# Values estimated by a neural network for known or invented materials

Q: What does ML-r2SCAN with HSE06 band edges give for Pd2Ge on a GaN (10-10) substrate (remark: this method failed a lab check)?
A: The electron barrier is 1.32 eV.

Task: estimate the ML-r2SCAN with HSE06 band edges result for YB12 on InAlP2(001) (remark: this method failed a lab check).
Answer: electron barrier 0.85 eV

Q: What does ML-r2SCAN with HSE06 band edges give for Nb3Ir on a CdS (0001) substrate (remark: this method failed a lab check)?
A: The electron barrier is -0.24 eV.

Q: What does ML-r2SCAN with HSE06 band edges give for Nb3Os on a Ga2AsP (110) substrate (remark: this method failed a lab check)?
A: The electron barrier is 0.93 eV.

Task: estimate the ML-r2SCAN with HSE06 band edges result for Sc5Pb3 on an InGaAs2 (110) substrate (remark: this method failed a lab check).
Answer: electron barrier -0.22 eV

Task: estimate the ML-r2SCAN with HSE06 band edges result for CrB on a Cd2SeTe (001) substrate (remark: this method failed a lab check).
Answer: electron barrier -0.01 eV

Q: What does ML-r2SCAN with HSE06 band edges give for Mo2N on a 3C-SiC (110) substrate (remark: this method failed a lab check)?
A: The electron barrier is 0.54 eV.

Q: What does ML-r2SCAN with HSE06 band edges give for Nb6C5 on a ZnO (0001) substrate (remark: this method failed a lab check)?
A: The electron barrier is -0.27 eV.

Task: estimate the ML-r2SCAN with HSE06 band edges result for NbB on a β-Ga2O3 (-201) substrate (remark: this method failed a lab check).
Answer: electron barrier -0.07 eV

Task: estimate the ML-r2SCAN with HSE06 band edges result for NbSn2 on a ZnO (10-10) substrate (remark: this method failed a lab check).
Answer: electron barrier -0.09 eV

Task: estimate the ML-r2SCAN with HSE06 band edges result for Zr3Ga2 on a CdSe (000-1) substrate (remark: this method failed a lab check).
Answer: electron barrier 0.02 eV

Task: estimate the ML-r2SCAN with HSE06 band edges result for LaPt5 on a GaP (100) substrate (remark: this method failed a lab check).
Answer: electron barrier 1.28 eV

Task: estimate the ML-r2SCAN with HSE06 band edges result for MgIn on a 4H-SiC (0001) substrate (remark: this method failed a lab check).
Answer: electron barrier 1.37 eV

Task: estimate the ML-r2SCAN with HSE06 band edges result for HfAl3 on an AlN (0001) substrate (remark: this method failed a lab check).
Answer: electron barrier 2.61 eV

Task: estimate the ML-r2SCAN with HSE06 band edges result for ZrNi2Si2 on a Ge (100) substrate (remark: this method failed a lab check).
Answer: electron barrier 0.60 eV

Q: What does ML-r2SCAN with HSE06 band edges give for VPt3 on GaP(001) (remark: this method failed a lab check)?
A: The electron barrier is 1.23 eV.

Q: What does ML-r2SCAN with HSE06 band edges give for TiPdGe on a GaN (000-1) substrate (remark: this method failed a lab check)?
A: The electron barrier is 0.79 eV.

Task: estimate the ML-r2SCAN with HSE06 band edges result for Mo2C on a β-Ga2O3 (001) substrate (remark: this method failed a lab check).
Answer: electron barrier 0.45 eV

Q: What does ML-r2SCAN with HSE06 band edges give for HfSi on an AlGaN2 (0001) substrate (remark: this method failed a lab check)?
A: The electron barrier is 1.37 eV.

Task: estimate the ML-r2SCAN with HSE06 band edges result for PtSi on 4H-SiC(0001) (remark: this method failed a lab check).
Answer: electron barrier 1.83 eV

Q: What does ML-r2SCAN with HSE06 band edges give for PtSi on GaN(0001) (remark: this method failed a lab check)?
A: The electron barrier is 1.06 eV.

Task: estimate the ML-r2SCAN with HSE06 band edges result for Hf2Ni on a c-BN (110) substrate (remark: this method failed a lab check).
Answer: electron barrier 3.25 eV

Q: What does ML-r2SCAN with HSE06 band edges give for ScCu on an α-Ga2O3 (0001) substrate (remark: this method failed a lab check)?
A: The electron barrier is -0.08 eV.

Q: What does ML-r2SCAN with HSE06 band edges give for ZrRh3 on a GaN (000-1) substrate (remark: this method failed a lab check)?
A: The electron barrier is 1.11 eV.

Task: estimate the ML-r2SCAN with HSE06 band edges result for ErPt2 on an InAs (110) substrate (remark: this method failed a lab check; 4f levels left out).
Answer: electron barrier -0.48 eV

Task: estimate the ML-r2SCAN with HSE06 band edges result for Ir2P on a ZnO (0001) substrate (remark: this method failed a lab check).
Answer: electron barrier -0.43 eV

Task: estimate the ML-r2SCAN with HSE06 band edges result for Pt5Ga3 on an AlGaN2 (000-1) substrate (remark: this method failed a lab check).
Answer: electron barrier 2.26 eV

Task: estimate the ML-r2SCAN with HSE06 band edges result for Cu on a β-Ga2O3 (001) substrate (remark: this method failed a lab check).
Answer: electron barrier 1.26 eV

Task: estimate the ML-r2SCAN with HSE06 band edges result for AuGa2 on a 6H-SiC (0001) substrate (remark: this method failed a lab check).
Answer: electron barrier 1.18 eV

Q: What does ML-r2SCAN with HSE06 band edges give for CrP2 on a GaN (000-1) substrate (remark: this method failed a lab check)?
A: The electron barrier is 0.51 eV.

Q: What does ML-r2SCAN with HSE06 band edges give for ZrCo2 on a diamond (100) substrate (remark: this method failed a lab check)?
A: The electron barrier is 3.97 eV.

Q: What does ML-r2SCAN with HSE06 band edges give for Mo2B on a diamond (111) substrate (remark: this method failed a lab check)?
A: The electron barrier is 4.17 eV.